Machine-learning estimates, not calculations

Si3N4, Te(i), q = 0, β-phase | surrogate r2SCAN | long-range migration barrier: 0.16 eV
zinc-blende GaP, C_Ga bound to a nearest-neighbour Ga vacancy with charge -2 | estimated r2SCAN | migration barrier: 2.67 eV
YF3 (space group Pnma), S_F with a neighbouring V_F [0], orthorhombic | ML-r2SCAN | hopping barrier for long-range diffusion: 1.16 eV
Y2O3 (space group Ia-3), interstitial Cu diffusion, bixbyite, charge +2 | surrogate HSE06 | migration barrier: 0.96 eV
ZnTe (space group F-43m), Si on Zn moving with a neighbouring V_Zn in charge state -2, zinc-blende | ML-estimated r2SCAN | migration barrier: 1.61 eV
Ag, Au_Ag–V_Ag pair, fcc | estimated r2SCAN | activation energy for migration: 0.69 eV
SiC (space group F-43m), sodium hopping via vacancies, 3C, on Si's site, paired with a vacancy of Si, charge -1 | estimated r2SCAN | energy barrier for diffusion (excluding formation): 4.15 eV
CaF2, interstitial Sc atom, q = +1, fluorite-type | ML-predicted HSE06 | kinetic barrier to long-range diffusion: 1.78 eV
orthorhombic Si2N2O, interstitial Ru atoms in the +2 charge state | ML-predicted r2SCAN | migration energy: 0.82 eV
bixbyite In2O3, Sn(i)(+2) | ML-r2SCAN | energy barrier for diffusion (excluding formation): 1.36 eV
HfZrO4 (space group Pc), 0 state of S atom at an interstitial site, ordered ferroelectric | estimated r2SCAN | migration barrier: 0.87 eV
BN (space group F-43m), Ru migration by the interstitial mechanism, zinc-blende, charge +1 | ML-predicted r2SCAN | migration enthalpy: 1.59 eV
wurtzite BeO, Ta_Be with a neighbouring V_Be in the -2 charge state | ML-estimated r2SCAN | long-range migration barrier: 2.45 eV
Cu2O (space group Pn-3m), -1 state of the interstitial B atom, cuprite | estimated HSE06 | diffusion barrier: 1.22 eV
YOF (space group R-3m), interstitially diffusing As in charge state -1, rhombohedral | ML-predicted HSE06 | diffusion barrier: 1.13 eV
AlN, diffusing Lu interstitials in the +3 charge state, wurtzite | estimated HSE06 | migration enthalpy: 1.54 eV
Al2O3 (space group C2/m), Fe on interstitial sites with charge +2, θ-phase | estimated r2SCAN | long-range migration barrier: 0.57 eV
BAs, Sb interstitial carrying total charge 0, zinc-blende | ML-predicted HSE06 | migration barrier: 1.6 eV
CdTe (space group F-43m), vacancy-mediated Be diffusion, zinc-blende, on Cd's site, paired with a vacancy of Cd, charge -2 | ML-estimated r2SCAN | migration energy: 1.66 eV
fluorite-type CoSi2, Au_Si + V_Si complex | ML-predicted r2SCAN | migration barrier: 1.94 eV
bcc Ta, Sr_Ta–V_Ta complex | ML-r2SCAN | rate-limiting migration barrier: 1.29 eV
Si (space group Fd-3m), +1 state of Li on Si moving with a neighbouring V_Si, diamond-cubic | estimated HSE06 | rate-limiting migration barrier: 1.52 eV
SnO (space group P4/nmm), Co_i carrying total charge +1, tetragonal | ML-estimated r2SCAN | migration barrier: 0.77 eV
monoclinic ZrO2, Zn interstitial with charge 0 | estimated HSE06 | migration barrier: 2.15 eV